amorphous Si17Hf15.8B6.7O30.3N30.3; ML-r²SCAN with HSE06's shift (remark: a learned potential made the glass; this method failed a lab check); predicted Tauc-plot optical bandgap 3.95 eV